Machine-learning estimates for materials that may not exist:

Crystal, Theory, Remark, Electron barrier [eV]
Bi2Te3 monolayer/Tl(10-10), ML-r2SCAN+rVV10 with HSE06 band edges, this method failed a lab check, -0.81